A machine-learned model estimated all of the following values to approximate the stated functional; they are not calculations or measurements. Some random noise has been added.

Density functional theory with ML-estimated r2SCAN puts the segregation energy (minimum dopant energy over interface sites minus its energy within the semiconductor) for an extra Pd atom between lattice sites at an interface site in the PdIn/Ge(001) stack (remark: an idealized interface) at -1.97 eV.
With the ML-estimated r2SCAN functional, the bulk-to-interface segregation energy for substitutional S located at the Ge(001)/TaC boundary (remark: an idealized interface) works out to -3.1 eV.
Density functional theory with ML-estimated r2SCAN puts the bulk-to-interface transfer energy (dopant energy at the best interface site minus that in the semiconductor) for the Ti_i defect at an interface site in the Hf3Si2 (U3Si2 type)/Ge(111) stack (remark: an idealized interface) at -2.6 eV.
For the interface segregation energy (referenced to the dopant inside the semiconductor, negative if the best interface site attracts it) of P substituting for Ge where Ni3Si meets Ge(001) (remark: an idealized interface), ML-estimated r2SCAN yields -1.26 eV.
For an interface between Cd and Si(001) containing an interstitial vanadium atom (remark: an idealized interface), the ML-estimated r2SCAN segregation energy (negative when the best interface site is more stable than a site inside the semiconductor) is -0.53 eV.
For Ga at a site normally held by Si at the buried interface of VRh-covered Si(001) (remark: an idealized interface), ML-estimated r2SCAN gives the interface segregation energy (referenced to the dopant inside the semiconductor, negative if the best interface site attracts it) as -1.0 eV.
Density functional theory with ML-estimated r2SCAN puts the interfacial segregation energy for N occupying one Si site at the Zr/Si(111) interface (remark: an idealized interface) at about -3.1 eV.
ML-estimated r2SCAN interfacial dopant segregation energy for Ag at an interstitial site at the La/SiGe(110) interface (remark: an idealized interface): about -2.7 eV.
